A fitted model's guesses for possibly hypothetical materials (not simulated directly)

We ran ML-hybrid DFT (HSE06) on a F-for-S substitution in tungsten trisulphide [Pna2_1] (remark: further charges may be stable) and found that its charge-state transition level (1+/0) referenced to the VBM is 0.69 eV. We ran ML-hybrid DFT (HSE06) on W on Ta's site in CaBi2Ta2O9 [Cmc21] (remark: further charges may be stable) and found that its charge-state transition level (1+/0) referenced to the VBM is 3.24 eV.